Formula, Space group, System, Method, Remark, Result
Li2Fe3O8, P63mc, -, ML-r²SCAN+U+rVV10, -, bulk modulus 109 GPa
Sr3CaCu2O6, "Cm, No. 8", -, ML-hybrid DFT (HSE06), -, high-frequency relative permittivity 4.20
Sr2TbIr3, "I4_1/acd, No. 142", -, ML-DFT (r2SCAN), -, room-temperature resistivity 24.8 μΩ cm
Ag5CuO8, P-1, -, ML-DFT (r2SCAN), without LO-TO splitting, maximum zone-center phonon frequency (no LO-TO splitting) 597 cm⁻¹
Cu2SiTe4, "R-3m, No. 166", -, ML-r²SCAN+rVV10, -, estimated band gap Eg 0.00 eV
KTiOF3, Ama2, -, ML-r²SCANh, -, high-frequency relative permittivity 2.54
ZnZr4O9, "P321, No. 150", "Zn hopping between interstitial positions, ion charge: 2, path: the easiest", ML-HSE06 on a learned potential's paths, -, diffusion energy barrier 0.94 eV
Mn2RhIr, Cmmm, -, ML-DFT (r2SCAN), -, estimated band gap Eg 0.00 eV
Ir2Si(010) (Pnma) grown on ZnPdF6(01-12) (R-3), -, -, ML-r²SCAN+rVV10, this method failed a lab check, ideal work of separation (W_sep) 2.10 J/m²
C6H5NO4S, P21/c, -, ML-DFT (r2SCAN), -, high-frequency relative permittivity 2.88
P63mc GaN(10-10) on P-4m2 CdZnTe2(100) [zincblende (110)], -, -, ML-r²SCAN+rVV10 with HSE06 band edges, -, valence-band edge of GaN above that of CdZnTe2 -1.36 eV
a-In-Sn-Si-O (cation ratio In:Sn:Si = 46:35:19), -, -, ML-r²SCAN+rVV10, a learned potential made the glass, volumetric mass density 5.94 g/cc